# Estimates from a network trained on simulations (not calculations)

ML-r2SCANh predicts that a neutral O vacancy in Ca7Pd3O12 (C2) (O-rich) has a defect formation energy of 2.30 eV.
ML-r2SCAN with HSE06 band edges predicts that Ag on Sr's site in Sr6YRh(BO3)6 (R-3) (in the growth that favours it most) (remark: further charges may be stable) has a formation energy with Fermi level in mid gap of 0.77 eV.
ML-hybrid DFT (HSE06) gives SiN53 (F-43m) an estimated band gap of 0.00 eV.
ML-HSE06 with spin–orbit coupling gives the AlSb–In0.125Al0.875As0.5Sb0.5 heterointerface, coherently strained to (001)-oriented AlSb (remark: this method failed a lab check) a hole barrier from the first layer into the second of 0.08 eV.
ML-r2SCANh predicts that monoclinic In3GdS6 (No. 11) has an energy of formation of -1.17 eV/atom.
ML-r2SCAN+rVV10 predicts that a (11-28) slab of hexagonal RuOS (No. 187) has a surface energy of 1.32 J/m2.
ML-r2SCAN+rVV10 gives orthorhombic MoK3OS3Cl (No. 29) a mean electron mass of 3.0 m_e.
ML-r2SCAN+rVV10 predicts that Cu(001) on Mo-ended MoC(0001) (tungsten carbide structure) (remark: this method failed a lab check) has a work of separation of 4.02 J/m².
ML-r2SCAN+rVV10 predicts that titanium tin aluminum gallium oxide glass (Sn/(Ti+Sn+Al+Ga) = 0.34, Al/(Ti+Sn+Al+Ga) = 0.15, Ga/(Ti+Sn+Al+Ga) = 0.05) (remark: a learned potential made the glass) has a density of 4.92 g/cm³.
ML-r2SCAN+rVV10 with HSE06 band edges gives single-layer MoSSe (Se side down) supported on NbS2 (remark: this method failed a lab check) an electron barrier of 1.84 eV.
ML-r2SCANh predicts that NbSbO4 (Pc) has an estimated band gap of 3.45 eV.
ML-DFT (r2SCAN) gives hexagonal Ca6S2P (No. 189) a plasma frequency of 1.36 eV.
ML-hybrid DFT (HSE06) gives antisite Sb on the Al sublattice (Sb_Al) in tetragonal AlSr2SbO6 (No. 87) (remark: further charges may be stable) a transition level above valence band (+1/0) of 3.48 eV.
ML-HSE06 with spin–orbit coupling gives the In0.4375Ga0.5625As0.8125P0.1875–GaP0.375As0.625 heterointerface, coherently strained to (110)-oriented InAs (remark: this method failed a lab check) an electron barrier from the first layer into the second of 0.13 eV.
an ML model of a dielectric-dependent hybrid with spin–orbit coupling gives KTaO3/LaSc0.25In0.75O3 on LaSc0.25In0.75O3(001) (remark: this method failed a lab check) a hole barrier from the first layer into the second of 0.06 eV.
ML-DFT (r2SCAN) gives orthorhombic Ba2SiSe4 (No. 62) a mean linear thermal expansion at 300 K of 20.3 ppm/K.
ML-DD-RSH-CAM gives antisite S on the Zn sublattice (S_Zn) in tetragonal Zn3SiAs2S2 (No. 115) (remark: further charges may be stable) a transition level above valence band (0/-1) of 1.12 eV.
ML-DFT (r2SCAN) gives a (11-1) slab of monoclinic GaK3S3 (No. 15) an ionization energy of 4.18 eV.
ML-DFT (r2SCAN) predicts that amorphous As29Ti39Se32 (remark: a learned potential made the glass) has a static dielectric constant of 20.4.
ML-r2SCAN+rVV10 predicts that amorphous Ta71Al11Nb11Si7 oxide (remark: a learned potential made the glass) has a formation energy of -3.02 eV/atom.
ML-r2SCAN+D3 gives S-Y-Ge-Sb glass (18 at.% Y, 12 at.% Ge and 3 at.% Sb, balance S) (remark: a learned potential made the glass) a formation energy of -0.88 eV/atom.
ML-hybrid DFT (HSE06) predicts that monoclinic CdRb2AsH (No. 11) has an estimated band gap of 1.89 eV.
ML-r2SCAN+rVV10 with HSE06 band edges gives monolayer arsenene on Hf(0001) (remark: this method failed a lab check) an electron barrier of 1.07 eV.
ML-r2SCAN+rVV10 predicts that trigonal Y12Ge5TeP5Se (No. 157) has a plasma frequency of 2.43 eV.